Machine-learning estimates, not calculations

ML-HSE06 gives a complex of a single Te atom replacing O and an extra Fe atom between lattice sites at nearest-neighbour separation in monoclinic HfO2 a binding energy (positive if they attract) (Te_O(0) + Fe_i(-1) → Te_O–Fe_i(-1)) of 0.78 eV.
ML-HSE06 predicts that a V_Si vacancy next to a Cu interstitial in 3C-SiC (remark: shallow levels aren't counted) has a position of the +1/0 level above the VBM of 0.28 eV.
surrogate HSE06 predicts that a phosphorus atom occupying a silicon site paired with an extra, interstitial carbon atom in diamond cubic Si in Fd-3m (remark: shallow levels aren't counted) has an energy of the +1/0 transition above the valence band top of 0.57 eV.
ML-predicted HSE06 predicts that a Ga_O substitution paired with an extra, interstitial Cu atom in m-ZrO2 has a complex binding energy, Ga_O(0) + Cu_i(+1) → Ga_O–Cu_i(+1) of 0.85 eV.